Estimates, from a fitted model

ML-estimated Debye temperature θ_D [kelvins]:
Nb1.56Ru0.44 = 370
Sn₀.₉Ga₀.₁Te = 190
Sr₂CuTe₀.₄₃W₀.₅₇O₆ (#87) = 390
Eu₀.₉₆Sr₀.₀₄S = 270
Cr₀.₆₄Mo₀.₃₆B₂ (#191) = 830
HfSiRu = 390
Eu6Ta2CoB3Pt9 = 210
Ca₂.₉Y₁.₁Bi₃ = 200
YS₃ = 300
HoB₂Pt₂C = 340
TaNi₂Ag₃Te₂S₄ = 190
Ir0.11Fe0.89O2 = 520
NbSiRu = 360
GdAsRu = 280
Si2Ir3OsRu3 = 320
BaGdAgSe₃ = 210
BiCoPO = 250
ZrRh2Ge2 = 340
CaMg12Os4 (Im-3) = 310
Nb₃CrSe₀.₀₅S₅.₉₅ = 420
LaCrNi₂GeP₂ = 380
Al4IrC4 = 610
SrNiGeBiAs = 210
Ho₃P₄Pd₇ = 240